Properties predicted by machine learning.

Bi<sub>3</sub>InSe<sub>8</sub>Sn<sub>2</sub> [C2/m], Mg<sub>Sn</sub>
functional: ML-HSE06 hybrid DFT
remark: further charges may be stable
transition level ε(1+/0) measured from the VBM: 0.03 eV

ordered Cd<sub>0.2</sub>Zn<sub>0.8</sub>Te<sub>0.8</sub>Se<sub>0.2</sub> [Imm2], Pr<sub>Zn</sub>
functional: ML-r2SCAN+rVV10 with HSE06 band edges
remark: further charges may be stable; 4f levels left out
transition level ε(1+/0) measured from the VBM: 1.91 eV

BaK<sub>2</sub>O<sub>4</sub>Rh [I-4m2], La<sub>K</sub>
functional: ML-HSE06 hybrid DFT
remark: further charges may be stable
transition level ε(1+/0) measured from the VBM: 2.04 eV

ordered Hg<sub>0.5</sub>Zn<sub>0.5</sub>Te [I-42d], Te<sub>Zn</sub>
functional: ML-r2SCAN+rVV10 with HSE06 band edges
remark: further charges may be stable
transition level ε(1+/0) measured from the VBM: 0.35 eV

Al8SiO14 [Cm], Ti on Al's site
functional: ML-HSE06 hybrid DFT
remark: further charges may be stable
transition level ε(1+/0) measured from the VBM: 3.34 eV

KSb [P2<sub>1</sub>2<sub>1</sub>2<sub>1</sub>], Te<sub>Sb</sub>
functional: ML-DD-RSH-CAM
remark: further charges may be stable
transition level ε(1+/0) measured from the VBM: 0.83 eV

calcium metagermanate [Pnma], C<sub>O</sub>
functional: ML-HSE06 hybrid DFT
remark: further charges may be stable
transition level ε(1+/0) measured from the VBM: 2.74 eV

Bi<sub>3</sub>NaSe<sub>5</sub> [C2/m], Se<sub>Na</sub>
functional: ML-HSE06 hybrid DFT
remark: further charges may be stable
transition level ε(1+/0) measured from the VBM: 0.83 eV

ordered Mg<sub>0.4</sub>Cd<sub>0.6</sub>Se [I-4m2], In<sub>Cd</sub>
functional: ML-HSE06 hybrid DFT
remark: further charges may be stable
transition level ε(1+/0) measured from the VBM: 2.24 eV

InGa3N4 [P3m1], Mg on Ga's site
functional: ML-DD-RSH-CAM
remark: further charges may be stable
transition level ε(1+/0) measured from the VBM: 0.01 eV

CoLa<sub>8</sub>Ni<sub>3</sub>O<sub>16</sub> [C2/m], V<sub>O</sub>
functional: ML-DD-RSH-CAM
remark: further charges may be stable
transition level ε(1+/0) measured from the VBM: 3.40 eV

Mg3CdSe4 [P-43m], Pd on Cd's site
functional: ML-HSE06 hybrid DFT
remark: further charges may be stable
transition level ε(1+/0) measured from the VBM: 0.43 eV

Al<sub>5</sub>NaP<sub>4</sub>Te<sub>2</sub> [I-4m2], P<sub>Al</sub>
functional: ML-r2SCAN+rVV10 with HSE06 band edges
remark: further charges may be stable
transition level ε(1+/0) measured from the VBM: 0.61 eV

K2ZnSiTe4 [Pmn21], Zn on K's site
functional: ML-r2SCAN with HSE06 band edges
remark: further charges may be stable
transition level ε(1+/0) measured from the VBM: 1.10 eV

AgGeO<sub>5</sub>Sb [C2/c], Ir<sub>Sb</sub>
functional: ML-HSE06 hybrid DFT
remark: further charges may be stable
transition level ε(1+/0) measured from the VBM: 0.13 eV

Ca4Si2O7Br2 [P21/c], Mn on Ca's site
functional: ML-r2SCAN with HSE06 band edges
remark: further charges may be stable
transition level ε(1+/0) measured from the VBM: 1.79 eV

O<sub>4</sub>SnTi [I4<sub>1</sub>md], Ge<sub>O</sub>
functional: ML-r2SCAN with HSE06 band edges
remark: further charges may be stable
transition level ε(1+/0) measured from the VBM: 2.85 eV

zinc indium telluride [P2/m], N<sub>Te</sub>
functional: ML-r2SCAN+rVV10 with HSE06 band edges
remark: further charges may be stable
transition level ε(1+/0) measured from the VBM: 0.01 eV

InAsS4 [I-4], P on As's site
functional: ML-HSE06 hybrid DFT
remark: further charges may be stable
transition level ε(1+/0) measured from the VBM: 0.26 eV

Ca<sub>2</sub>S<sub>7</sub>V<sub>2</sub> [C2/m], F<sub>S</sub>
functional: ML-r2SCAN with HSE06 band edges
remark: further charges may be stable
transition level ε(1+/0) measured from the VBM: 1.09 eV

rocksalt potassium hydride, K<sub>i</sub>
functional: ML-r2SCAN with HSE06 band edges
remark: further charges may be stable
transition level ε(1+/0) measured from the VBM: 4.31 eV

C<sub>12</sub>H<sub>20</sub>N<sub>2</sub>O [P2<sub>1</sub>], C<sub>N</sub>
functional: ML-DD-RSH-CAM
remark: further charges may be stable
transition level ε(1+/0) measured from the VBM: 2.38 eV

ordered Al<sub>0.75</sub>Ga<sub>1.25</sub>O<sub>3</sub> [Ia-3d], Ga<sub>i</sub>
functional: ML-r2SCAN with HSE06 band edges
remark: further charges may be stable
transition level ε(1+/0) measured from the VBM: 5.41 eV

zinc silicon diarsenide [I-42d], Se<sub>As</sub>
functional: ML-HSE06 hybrid DFT
remark: further charges may be stable
transition level ε(1+/0) measured from the VBM: 1.56 eV